## Sb (0001)–α-In2Se3 monolayer (tetrahedral In down) interface
ML-r2SCAN+rVV10 results
W_ad (unrelaxed): 0.22 J/m2

## Sc28H18Eu2Br4O16S2 (P-1)
ML-r2SCAN+rVV10 results
plasma energy: 1.28 eV

## amorphous Zr64Y22Hf14 oxide
ML-r2SCAN+rVV10 results
remark: a learned potential made the glass
formation energy per atom: -3.73 eV per atom

## As (0001)–ZrS2 monolayer interface
ML-r2SCAN+rVV10 with HSE06 band edges results
remark: this method failed a lab check
n-type SBH: 0.26 eV